A fitted model's guesses (not calculations):

1. Ac3CuSnSe7 (space group P63, #173), Cr at the Cu position (Cr_Cu): ML-r2SCAN+rVV10 with HSE06 band edges (remark: further charges may be stable) (0/1+) defect level above the top of the valence band 1.5 eV
2. ScNi2 on CdZnTe2(110): ML-r²SCAN interfacial energy 0.4 J m-2
3. Mg12Zn7Al2 (space group P-3): ML-r²SCAN formation energy per atom 0.0 eV per atom
4. InxGa1−xP (x = 0.75)/InxGa1−xAs (x = 0.125) heterojunction, (001) orientation, at the in-plane lattice constant of In0.4375Ga0.5625P: ML-HSE06 with spin–orbit coupling (remark: this method failed a lab check) CBO (In0.125Ga0.875As relative to In0.75Ga0.25P) -0.1 eV